compound, theory, remark, n-type SBH [eV]
Pm-3m TiRu(100) on F-43m CdTe(110), ML-r2SCAN+rVV10 with HSE06 band edges, this method failed a lab check, 0.2
Pm-3m NbIr3(110) on P-3m1 CaMg2N2(0001), ML-r2SCAN+rVV10 with HSE06 band edges, this method failed a lab check, 1.8